Ni6Fe2O9(2-1-14) slab (P-31c) / ML-r2SCAN meta-GGA / surface energy 1.09 J/m2
ordered Sb2Te0.5Se2.5(010) slab (P2_1/c) / ML-r²SCAN+rVV10 / surface energy 0.24 J/m2